Values estimated by a neural network for possibly hypothetical materials (not simulated directly):

| compound | symmetry | functional | remark | DD-r2SCANH minimum direct gap minus fundamental gap [eV] |
|---|---|---|---|---|
| Cs3RbP4H8O16 | P21/c | ML-DD-r2SCANH with spin-orbit coupling | - | 0.001 |
| GeB9 | R3m | ML-DD-r2SCANH with spin-orbit coupling | - | 0.252 |
| Cd4TeS3 | P-43m | ML-DD-r2SCANH with spin-orbit coupling | - | 0.002 |
| SrYGaPbO6 | P-1 | ML-DD-r2SCANH with spin-orbit coupling | - | 0.075 |
| CsKGe2Cl6 | Pa-3 | ML-DD-r2SCANH with spin-orbit coupling | - | 0.000 |
| Cd3In2O6 | Pmc21 | ML-DD-r2SCANH with spin-orbit coupling | - | 0.003 |
| AgScOS | P3m1 | ML-DD-r2SCANH with spin-orbit coupling | - | 0.380 |
| Rb4PdSe2Cl2 | Cmmm | ML-DD-r2SCANH with spin-orbit coupling | - | 0.727 |
| C11H14O3S2 | P21 | ML-DD-r2SCANH | - | 0.030 |
| SmSb3O9 | P21/m | ML-DD-r2SCANH | 4f levels left out | 0.035 |
| alpha-ZnP2 | - | ML-DD-r2SCANH with spin-orbit coupling | - | 0.129 |
| KRbPH3C2O5 | P1 | ML-DD-r2SCANH with spin-orbit coupling | - | 0.038 |